Surrogate-model predictions

I41/amd Sn(101) on P63/mmc InSe(0001)
functional: surrogate r2SCAN+rVV10
remark: this method failed a lab check: work of separation
work per unit area to separate the interface into two free surfaces: 0.32 J/m2

AlPO4(10-10)/ferroelectric orthorhombic HfO2(210) stack
functional: surrogate r2SCAN+rVV10
work per unit area to separate the interface into two free surfaces: 1.72 J/m2